Output of a DFT surrogate for real and hypothetical materials.

In3TaPt4 in Pmma was studied in ML-r²SCAN, where its real part of the dielectric function at 633 nm equals -3.6.